Neural-network predictions for possibly hypothetical materials (not calculations)

Formula & Space group & System & Theory & Remark & Result \\
\hline
RbAgPS3 & C2/m & (001) surface, from the bulk band edges & ML-r2SCAN+rVV10 & - & ionization energy 4.19 eV \\
AlCr$_2$Na$_4$P & I4mm & - & ML-r2SCAN meta-GGA & - & plasma frequency 2.88 eV \\
a-In$_8$As$_{46}$Sb$_{19}$Se$_{27}$ & - & - & ML-r2SCAN+rVV10 & a learned potential made the glass & density 5.29 g/cm³ \\
BaBiCaO$_6$Sb & P222 & - & ML-r2SCAN meta-GGA & - & shear modulus 60 GPa \\
Al$_3$Sc (111)–CoSi$_2$ (111) interface & - & - & ML-r2SCAN+rVV10 & this method failed a lab check & work of separation 2.78 J/m² \\
Bi$_2$LaO$_6$Sc & Pmc2$_1$ & - & ML-r2SCAN meta-GGA & without LO-TO splitting & highest zone-center phonon frequency 636 cm-1 \\
InN (11$\bar{2}$0) (P6$_3$mc) on a MgTiO$_3$ (01$\bar{1}$2) (R$\bar{3}$) substrate & - & - & ML-r2SCAN+rVV10 & this method failed a lab check & work of separation 1.46 J/m² \\
YZr2As3 & Immm & - & ML-r2SCAN meta-GGA & - & formation energy -1.45 eV/atom \\
C$_2$Nb$_2$Ta(01$\bar{1}$2) slab & R$\bar{3}$m & - & ML-r2SCAN meta-GGA & - & surface energy 2.70 J/m2 \\
Gd$_6$MoO$_{12}$ & R$\bar{3}$ & - & ML-PBEsol+U & - & static dielectric constant 30.7 \\
C$_3$PTi$_4$ & Pm$\bar{3}$m & - & ML-DFT (PBEsol) & - & shear modulus 163 GPa \\
amorphous Ir63P20Mg17 oxide & - & - & ML-r2SCAN with HSE06's shift & a learned potential made the glass; this method failed a lab check & predicted Tauc gap 3.90 eV \\